Estimates, from a fitted model

# ML-estimated enthalpy of formation [eV atom⁻¹]
Na2Sn2O3, -1.59
CaFeSiO4F, -2.93
CaF4K2 (R-3), -3.52
Ge3Pt, -0.24
Bi<sub>2</sub>TeF<sub>4</sub>, -1.93
B<sub>3</sub>P, -0.35
mercury arsenide HgAs<sub>2</sub>, 0.02
K<sub>2</sub>ZnH<sub>6</sub>O<sub>6</sub>, -1.35
MnClO<sub>3</sub> (R-3c), -1.11
Rb2YAgCl6 (Fm-3m), -2.15
sodium aluminum hydride Na<sub>3</sub>Al<sub>4</sub>H<sub>15</sub>, -0.17
Fe4Nb2O10SeZr, -2.25
Rb2TeBr5.05Cl0.95 (Fm-3m), -1.21
GeAl6Te10, -0.58
K2NaPrCl6, -2.42
manganese bismuth telluride Mn<sub>2</sub>Bi<sub>6</sub>Te<sub>11</sub>, -0.24
Cs6LiLaAl2F16, -3.57
nickel carbide NiC<sub>6</sub>, 0.28
Be0.4Zn0.6O, -2.31
BiSe0.58S0.42I, -0.38
gallium aluminum bismuth oxide Ga<sub>3.8</sub>Al<sub>0.2</sub>Bi<sub>2</sub>O<sub>9</sub>, -1.91
chromium indium selenide Cr<sub>2</sub>In<sub>8</sub>Se, -0.14
LaH1.82F0.08, -0.81
TiCe<sub>4</sub>Na<sub>2</sub>Si<sub>4</sub>O<sub>17</sub>, -3.40
lithium gadolinium fluoride LiGdF<sub>4</sub> (P-6), -4.03
Rb2SiCl6, -1.86
CoAsF6, -2.19
palladium rhodium titanium sulfide Pd<sub>0.92</sub>Rh<sub>0.08</sub>TiS, -1.02
Cs7HgGe2Br17, -1.45
intermetallic Be<sub>13</sub>Ni, -0.10
intermetallic VCo<sub>2</sub>Cu, -0.08
intermetallic Ti<sub>4.67</sub>Zr<sub>0.33</sub>Sn<sub>3</sub>, -0.49